Surrogate-model predictions

estimated r2SCAN+rVV10 predicts that a film of B2 TiTc(100) on fcc Au(100) has a work of separation of 3.34 J/m².

estimated r2SCAN+rVV10 gives PbWO4(001) (scheelite structure) with a Sb(0001) overlayer (remark: this method failed a lab check: a work of adhesion's change between two substrates) a work of separation of 0.31 J/m².

estimated r2SCAN+rVV10 predicts that a film of orthorhombic ZnGeN2(010) on rhombohedral KLaO2(10-14) has a work of separation of 1.63 J/m².

estimated r2SCAN+rVV10 predicts that I-42d CuGaSe2(103) on I-42m Ag2ZnSnS4(103) has a work of separation of 1.39 J/m².

estimated r2SCAN+rVV10 gives P6/mmm NdGa2(10-11) on P4/nmm TaMoN(001) a work of separation of 1.67 J/m².

estimated r2SCAN+rVV10 predicts that a film of α-W(100) on B2 TiRe(100) has a work of separation of 9.75 J/m².

estimated r2SCAN+rVV10 gives WC-terminated W2C(110) (ζ-Fe2N structure) with a CoAl(110) overlayer (remark: this method has passed no lab check, and failed one on pairs that react) a work of separation of 3.8 J/m².

estimated r2SCAN+rVV10 gives a film of α-W(110) on monoclinic As2Te3(001) (remark: this method failed a lab check: work of separation) a work of separation of 2.72 J/m².

estimated r2SCAN+rVV10 gives a film of orthorhombic Cu2SnTe3(010) on hexagonal Ti2GaC(0001) a work of separation of 2.69 J/m².

estimated r2SCAN+rVV10 predicts that a film of cubic Ir(100) on cubic ZnSe2(100) (remark: this method failed a lab check: work of separation) has a work of separation of 2.9 J/m².

estimated r2SCAN+rVV10 gives P6/mmm BaAg5(0001) on R-3 MgTiO3(0001) (remark: this method failed a lab check: work of separation) a work of separation of 1.26 J/m².

estimated r2SCAN+rVV10 gives a film of Mn5Si3-type Y5Si3(0001) on hexagonal Zr3Al3C5(0001) a work of separation of 2.28 J/m².

estimated r2SCAN+rVV10 gives NiSi(111) (MnP structure) with a TiN(001) overlayer (remark: this method has passed no lab check, and failed one on pairs that react) a work of separation of 1.99 J/m².

estimated r2SCAN+rVV10 gives Ta(110) on Al-ended V2AlC(0001) (211 MAX structure) (remark: this method has passed no lab check, and failed one on pairs that react) a work of separation of 4 J/m².

estimated r2SCAN+rVV10 predicts that a film of cubic ZrN(100) on orthorhombic MoP2(010) has a work of separation of 1.84 J/m².

estimated r2SCAN+rVV10 gives a film of cubic BN(110) on tetragonal BaS3(101) a work of separation of 0.59 J/m².